formula & space group & system & functional & remark & result \\
\hline
Al20Cr2U & Fd-3m & - & ML-r²SCAN & - & Drude plasma energy ħΩ_p 2.56 eV \\
AgBiKRb & Amm2 & - & ML-r2SCAN+rVV10 & - & hole effective mass mh* 2.30 m_0 \\
RbGdO2 & R-3m & - & ML-HSE & - & optical permittivity ε_opt 3.41 \\
Fe3Sb4S10 & R-3m & S migration by the vacancy mechanism, charge: -2, path: the easiest & ML-HSE06 on a learned potential's paths & - & activation barrier for hopping 0.85 eV \\
amorphous Ta54Al46 oxide & - & - & ML-r2SCAN+rVV10 & a learned potential made the glass & mass density 6.10 g/cm^3 \\
Bi & R-3m & dilute Ge solute & ML-r2SCAN+rVV10 & - & ΔH_sol (elemental solute reference) 0.67 eV \\
HfP (hafnium monophosphide) & I41md & (0 0 1) face & ML-r²SCAN & - & surface formation energy 1.87 J/m2 \\
In11Ga12Te2P23 & P3m1 & - & ML-HSE & - & estimated VBM–CBM gap 0.77 eV \\